These calculated values have been blurred a little, so none is exact

{"compound": "ferroelectric orthorhombic HfO2", "system": "Y_Hf–Mg_Hf center", "method": "approximate HSE06", "remark": "the host may rearrange around Mg_Hf(0)", "pairing energy (positive if bound) for (Mg_Hf–Y_Hf) (q = -1) from Mg_Hf (q = 0) + Y_Hf (q = -1) [eV]": 0.17}
{"compound": "HfZrO4", "space_group": "Pc", "system": "V_O–La_Zr center, an ordered alloy", "method": "approximate HSE06", "pairing energy (positive if bound) for (La_Zr–V_O) (q = -3) from La_Zr (q = -1) + V_O (q = -2) [eV]": 0.52}
{"compound": "Si-I", "system": "V_Si–C_Si center", "method": "approximate HSE06", "remark": "the host may rearrange around v_Si(-2)", "pairing energy (positive if bound) for (C_Si–V_Si) (q = -2) from C_Si (q = 0) + V_Si (q = -2) [eV]": 0.59}
{"compound": "wurtzite AlN", "space_group": "P63mc", "system": "Ca on Al's site next to a vacancy of Al", "method": "approximate HSE06", "remark": "the host may rearrange around Ca_Al–v_Al(0); the host may rearrange around Ca_Al–v_Al(-1); Ca_Al–v_Al can rearrange into a lower defect", "(0/-) level relative to the valence band maximum [eV]": 2.35}
{"compound": "alpha-quartz SiO2", "space_group": "P3221", "system": "Al on Si's site next to interstitial F", "method": "approximate HSE06", "remark": "Al_Si–F_i can rearrange into a lower defect", "(-/2-) level's depth below the conduction band minimum [eV]": 3.68}
{"compound": "m-ZrO2", "system": "Nb_Zr–Ge_Zr center", "method": "approximate HSE06", "(2+/+) level relative to the valence band maximum [eV]": 0.22}
{"compound": "bixbyite In2O3", "space_group": "Ia-3", "system": "Hf on In's site next to interstitial F", "method": "approximate HSE06", "remark": "Hf_In–F_i can rearrange into a lower defect", "(+/0) level relative to the valence band maximum [eV]": 0.55}
{"compound": "zinc-blende SiGe", "space_group": "F-43m", "system": "O_i–As_Si center, an ordered alloy", "method": "approximate HSE06", "remark": "As_Si–O_i(+1) can rearrange into a lower defect", "pairing energy (positive if bound) for EF at the CBM [eV]": 0.02}
{"compound": "InGaZnO4", "space_group": "P2/m", "system": "Hf on In's site next to a vacancy of Ga, an ordered alloy", "method": "approximate HSE06", "remark": "Hf_In–v_Ga can rearrange into a lower defect; the host may rearrange around v_Ga(0); v_Ga can rearrange into a lower defect", "pairing energy (positive if bound) for neutral defects [eV]": 1.55}
{"compound": "SnO2", "space_group": "P42/mnm", "system": "Li diffusing interstitially, rutile, q = +1", "method": "approximate r²SCAN", "migration barrier height along [0 0 1] [eV]": 0.54}
{"compound": "4H-SiC", "system": "N_i–Ti_Si center", "method": "approximate HSE06", "remark": "Ti_Si–N_i can rearrange into a lower defect; N_i can rearrange into a lower defect", "pairing energy (positive if bound) for (Ti_Si–N_i) (q = -1) from Ti_Si (q = 0) + N_i (q = -1) [eV]": 1.82}
{"compound": "zinc-blende CdTe", "space_group": "F-43m", "system": "As on Te's site next to Ga on Cd's site", "method": "approximate HSE06", "remark": "the host may rearrange around As_Te(+1)", "pairing energy (positive if bound) for EF at the VBM [eV]": 0.25}
{"compound": "Si3N4", "space_group": "P63/m", "system": "He migration by the interstitial mechanism, β-phase, charge 0", "method": "approximate r²SCAN", "migration barrier height along [0 0 1] [eV]": 0.18}
{"compound": "beta-Ga2O3", "space_group": "C2/m", "system": "Li_i–Li_Ga center", "method": "approximate HSE06", "remark": "the host may rearrange around Li_Ga–Li_i(+2)", "pairing energy (positive if bound) for (Li_Ga–Li_i) (q = +2) from Li_Ga (q = +1) + Li_i (q = +1) [eV]": 0.48}
{"compound": "MgO", "space_group": "Fm-3m", "system": "F on O's site next to a vacancy of Mg", "method": "approximate HSE06", "(0/-) level relative to the valence band maximum [eV]": 0}
{"compound": "C", "space_group": "Fd-3m", "system": "Zn diffusing interstitially, diamond-cubic, q = 0", "method": "approximate r²SCAN", "remark": "At the lowest form the closed shell isn't the lowest electronic state; In r2SCAN, at the lowest form, the triplet lies only -0.04 eV from the closed shell before it relaxes, and no path was calculated in it", "migration barrier height along [1 0 -1] [eV]": 1.97}
{"compound": "B4 ZnO", "system": "Na_Zn–Li_Zn center", "method": "approximate HSE06", "remark": "a level of Li_Zn–Na_Zn(0) may be missing; at or just beyond a band edge in HSE06", "(0/-) level relative to the valence band maximum [eV]": 0.25}